Surrogate-model predictions

formula & theory & remark & result \\
\hline
SiTe2(0001) [P-3m1]/ZrS3(001) [P21/m] interface & ML-estimated r²SCAN+rVV10 & this method failed a lab check: work of separation & separation work 0.24 J m⁻² \\
HfB12(111) [Fm-3m]/Cu3Al(100) [Pmmn] interface & ML-estimated r²SCAN+rVV10 & - & separation work 4.11 J m⁻² \\
P63/mcm Zr5Si3(10-10) on Pm-3m ZrRh3(100) & ML-estimated r²SCAN+rVV10 & - & separation work 5.4 J m⁻² \\
Tc(10-10) [P63/mmc]/ZnSnF6(11-20) [R-3] interface & ML-estimated r²SCAN+rVV10 & this method failed a lab check: work of separation & separation work 1.14 J m⁻² \\
CsCl(110) [Pm-3m]/BAs(110) [F-43m] interface & ML-estimated r²SCAN+rVV10 & - & separation work 0.28 J m⁻² \\
P63mc Ru7B3(11-20) on P42/mnm IrO2(100) & ML-estimated r²SCAN+rVV10 & - & separation work 3.8 J m⁻² \\
ZrSi2(010) [Cmcm]/Al2O3(01-12) [R-3c] interface & ML-estimated r²SCAN+rVV10 & this method failed a lab check: work of separation & separation work 1.44 J m⁻² \\
Ni(001) on ZrC(001) (rock salt structure) & ML-estimated r²SCAN+rVV10 & this method has passed no lab check, and failed one on pairs that react & ideal work of separation (W_sep) 3.34 J m⁻² \\
Cmce CoGe2(110) on P4/mmm CuAu(110) & ML-estimated r²SCAN+rVV10 & - & separation work 2.6 J m⁻² \\
BaNb4O6(100) [P4/mmm]/C(0001) [P63/mmc] interface & ML-estimated r²SCAN+rVV10 & - & separation work 0.88 J m⁻² \\
I4/mmm Y2BiO2(103) on P63/mmc WB2(0001) & ML-estimated r²SCAN+rVV10 & - & separation work 2.38 J m⁻² \\
SnS2(0001) [P-3m1]/Ca2Pt3O8(0001) [R-3m] interface & ML-estimated r²SCAN+rVV10 & - & separation work 0.56 J m⁻² \\
Ti5Al2C3(0001) [R-3m]/ZrO2(100) [Pca21] interface & ML-estimated r²SCAN+rVV10 & this method failed a lab check: work of separation & separation work 3.33 J m⁻² \\
YB6(111) [Pm-3m]/RbHoO2(0001) [R-3m] interface & ML-estimated r²SCAN+rVV10 & this method failed a lab check: work of separation & separation work 0.35 J m⁻² \\
MoN-terminated MoN(11−20)–NiAl(110) interface & ML-estimated r²SCAN+rVV10 & this method has passed no lab check, and failed one on pairs that react & ideal work of separation (W_sep) 2.8 J m⁻² \\
Mo2N(001) [I41/amd]/MoTe2(0001) [P63/mmc] interface & ML-estimated r²SCAN+rVV10 & this method failed a lab check: work of separation & separation work 1.2 J m⁻² \\
P-3m1 La2O3(0001) on P-3m1 MgAl2C2(0001) & ML-estimated r²SCAN+rVV10 & - & separation work 1.04 J m⁻² \\
P21/m Bi2In4S9(100) on Fm-3m BaO(100) & ML-estimated r²SCAN+rVV10 & - & separation work 0.38 J m⁻² \\
CoSn(20-21) [P6/mmm]/MgSiN2(100) [Pna21] interface & ML-estimated r²SCAN+rVV10 & this method failed a lab check: work of separation & separation work 1.44 J m⁻² \\
W2B(101)–Ru(0001) interface & ML-estimated r²SCAN+rVV10 & this method has passed no lab check, and failed one on pairs that react & ideal work of separation (W_sep) 5.5 J m⁻² \\
Ba2Nb5O9(001) [P4/mmm]/LiAlSi(100) [F-43m] interface & ML-estimated r²SCAN+rVV10 & this method failed a lab check: work of separation & separation work 1.84 J m⁻² \\
YZn(100) [Pm-3m]/MoO2(100) [P21/c] interface & ML-estimated r²SCAN+rVV10 & - & separation work 3.12 J m⁻² \\
AlSb(111)B [F-43m]/CdSe(111)A [F-43m] interface & ML-estimated r²SCAN+rVV10 & - & separation work 1.89 J m⁻² \\
Be(0001) [P63/mmc]/YbIn(110) [Pm-3m] interface & ML-estimated r²SCAN+rVV10 & - & separation work 2.25 J m⁻² \\
Ta2Ni(110) [I4/mcm]/GeS(100) [Pnma] interface & ML-estimated r²SCAN+rVV10 & this method failed a lab check: work of separation & separation work 3.28 J m⁻² \\
Zr5Ge3(10-10) [P63/mcm]/SrTiN2(001) [P4/nmm] interface & ML-estimated r²SCAN+rVV10 & this method failed a lab check: work of separation & separation work 1.81 J m⁻² \\
ZrRu(110) [Pm-3m]/YIr2(110) [Fd-3m] interface & ML-estimated r²SCAN+rVV10 & - & separation work 4.16 J m⁻² \\
PdHg(101) [P4/mmm]/Ga2O3(10-11) [R-3c] interface & ML-estimated r²SCAN+rVV10 & this method failed a lab check: work of separation & separation work 1.12 J m⁻² \\
AlN(11−20)–CuPd(110) interface & ML-estimated r²SCAN+rVV10 & this method failed its lab check & ideal work of separation (W_sep) 2.2 J m⁻² \\
CuPd(110) on Pd2Si(11−21) (Fe2P structure) & ML-estimated r²SCAN+rVV10 & this method has passed no lab check, and failed one on pairs that react & ideal work of separation (W_sep) 3.25 J m⁻² \\
P42/mnm IrO2(100) on P6/mmm NbAu2(11-20) & ML-estimated r²SCAN+rVV10 & - & separation work 3.71 J m⁻² \\
Si-terminated La2SiO5(010)–Pd(001) interface & ML-estimated r²SCAN+rVV10 & this method failed a lab check: a work of adhesion's change between two substrates & ideal work of separation (W_sep) 0.98 J m⁻² \\